Source of all values: a machine-learned model estimating the named method's output, not calculations or measurements. Some random noise has been added.

For Si_O-Ge_Y in cubic Y₂O₃ (#206), the binding energy Eb (neutral defects, energy cost of separating the pair) expected from surrogate HSE06 hybrid DFT is about 5.09 eV.
Result for a N-on-F substitution adjacent to a Te-on-F substitution in cubic CaF₂, surrogate HSE06 hybrid DFT level, binding energy E_b for neutral defects (energy released on pairing): 3.0 eV.
Q: What is the surrogate HSE06 hybrid DFT E_bind (neutral defects, positive if bound) for the Si-O pair (Si_B–O_i) in h-boron nitride (No. 194)? A: 5.14 eV.
Next is a Br_F-Sr_Ca pair in fluorite calcium fluoride, where surrogate HSE06 hybrid DFT puts the association energy (positive if bound) for neutral defects at 0.87 eV.
For Mg substituting for Ga next to Pt substituting for Ga (MgGa–PtGa) in beta-gallia (#12), surrogate HSE06 hybrid DFT gives the pair binding energy (neutral defects, > 0 is attractive) as 1.3 eV.
